formula & symmetry & functional & reflectivity at 450 nm [%] \\
\hline
Zr₄IrGa & I422 & ML-r2SCAN & 51.2 \\
HfZrRh & P4/mmm & ML-r2SCAN & 54.2 \\
BaPd₂GaSi & P4/nmm & ML-r2SCAN & 44.8 \\
Au9S8 & Fm-3m & ML-r2SCAN & 31.7 \\
BiIrPtAl & I4̄m2 & ML-r2SCAN & 53.8 \\
YMnPtGe₂ & I4̄m2 & ML-r2SCAN & 45.8 \\
NbNiGeSi & P4/nmm & ML-r2SCAN & 49.5 \\
Sr₃PtZn₃Bi₂ & P6̄2m & ML-r2SCAN+rVV10 & 46.6 \\
ZrTi2Co2 & Cmc21 & ML-r2SCAN & 55.3 \\
Y₄Al₃Ag₂Pd₈Pt₃ & P4̄m2 & ML-r2SCAN & 49.4 \\
AlV₅N₆ & C2/m & ML-r2SCAN & 42.1 \\
GeIrO₃ & Pm & ML-r2SCAN & 22.2 \\
Y₃Mg₃InCuAg & P6̄ & ML-r2SCAN & 56.4 \\
Ti₂Rh₄Pd₂B & Pmna & ML-r2SCAN & 63.4 \\
Sc₈Ti₆GaAuN₈ & P3̄1m & ML-r2SCAN & 41.3 \\
SrNiIrAs2 & I-4m2 & ML-r2SCAN & 35.3 \\